Estimated by a model fitted to DFT

ScPt3(111) (Pm-3m)/MgMoN2(0001) (P63/mmc) was studied in estimated r²SCAN+rVV10 (remark: this method failed a lab check: work of separation), where its interface separation energy equals 3.23 J/m².
Within estimated r²SCAN+rVV10, P213 PdGa(100) on P4/mbm YB4(001) is found to have an interface separation energy of 2.77 J/m².
Within estimated r²SCAN+rVV10, Ge(110) (Fd-3m)/AgIn5Se8(001) (P-42m) is found to have an interface separation energy of 0.54 J/m².
Within estimated r²SCAN+rVV10, InSe(0001) (P63/mmc)/BaCu2S2(101) (Pnma) is found to have an interface separation energy of 0.39 J/m².